A fitted model's guesses for possibly hypothetical materials (not calculations)

Q: What does ML-r2SCAN with HSE06 band edges give for a radium-on-calcium antisite in monoclinic Ca4 O5 Ra1 (C2/m) (in the growth limit that most favours this defect) (remark: further charges may be stable)?
A: The formation energy (EF = Eg/2) is 0.70 eV.

Q: What does ML-r²SCAN give for the (0001) surface of Rb3KBe2F8 (P-3m1)?
A: The surface energy σ is 0.28 J/m2.

Q: What does ML-r²SCAN give for the (111) surface of Ba2IrPtN (P4/mmm)?
A: The electron work function is 2.59 eV.

Q: What does ML-RPBE give for tetragonal Mn2 Ni3(001) (I4/mmm)?
A: The electron work function is 4.24 eV.

Q: What does ML-HSE06+SOC give for an InAs₀.₈₇₅Sb₀.₁₂₅/In₀.₀₆₂₅Al₀.₆₈₇₅Ga₀.₂₅Sb heterostructure grown on GaAs₀.₁Sb₀.₉(110) (remark: this method failed a lab check)?
A: The conduction band step from InAs₀.₈₇₅Sb₀.₁₂₅ to In₀.₀₆₂₅Al₀.₆₈₇₅Ga₀.₂₅Sb is 1.23 eV.

Q: What does ML-r²SCAN give for a dilute Co solute in Nb (Im-3m)?
A: The solution energy E_sol (elemental solute reference) is 0.27 eV.

Q: What does ML-r2SCAN with HSE06 band edges give for the interface between V₃Rh and GaN(10-10) (remark: this method failed a lab check)?
A: The ΦBn is 0.72 eV.

Task: estimate the ML-HSE06 result for hexagonal C1 Ge1 Hf2 (P6₃/mmc).
Answer: predicted band gap 0.00 eV